Ba3Mg7O10 [Cmcm]
functional: ML-r2SCAN+U
heat of formation: -2.88 eV per atom

LaV3Cr2Si2 [P42/mmc], (112) surface
functional: ML-PBEsol
work function Φ: 3.63 eV